Estimates from a network trained on simulations for possibly hypothetical materials (not simulated directly):

crystal	symmetry	theory	remark	result
tetragonal ZrSiSe(001) contact to trigonal BaMg2As2(0001), coincidence cell 2	-	ML-r2SCAN+rVV10 with HSE06 band edges	this method failed a lab check	electron barrier 1.5 eV
GaZrSc	#194	ML-r2SCAN+rVV10	-	estimated band gap 0.0 eV